Surrogate-model predictions

MoSi2-type TaNi2(112)/cubic GaN(110) interface / ML-r2SCAN+rVV10 (remark: this method failed a lab check: work of separation) / work of separation W_sep 3.7 J/m2